Estimated by a model fitted to DFT

ML-estimated HSE06 predicts that Mn on Hf's site next to interstitial F in monoclinic HfO2 (space group P21/c) has a binding energy (positive if they attract) (between neutral defects) of 0.79 eV.